Predictions of a model fitted to DFT for real and hypothetical materials (not calculations):

| crystal | space group | method | electron effective mass m* [m_0] |
|---|---|---|---|
| triclinic C17H13BaFNO3 | P-1 | ML-r2SCAN+rVV10 | 7.3 |
| triclinic C14H15FAg2O2S | P-1 | ML-r2SCAN+rVV10 | 4.1 |
| orthorhombic KBa2PSe3S4 | Immm | ML-r2SCAN+rVV10 | 0.66 |
| triclinic BeHfCl6 | P-1 | ML-r2SCAN+rVV10 | 3.4 |
| Sr2CaB6C6 | P63 | ML-r²SCAN | 0.49 |
| triclinic N8H6MoO4 | P-1 | ML-r2SCAN+rVV10 | 8.1 |
| monoclinic CaTi4Sn3O12 | P21/m | ML-r²SCAN | 2.10 |
| monoclinic Ca2MnRuO6 | P21/c | ML-r2SCAN+U | 1.26 |
| cubic K4GeIrPtO8 | P-43m | ML-r²SCAN | 13.2 |
| tetragonal Fr2NbBr4Cl2 | I4/mmm | ML-r2SCAN+rVV10 | 3.0 |
| Cu3In2GaO6 | P-1 | ML-r2SCAN+U | 0.45 |
| orthorhombic LiUTl3H6S5 | Pmn21 | ML-r2SCAN+rVV10 | 14.8 |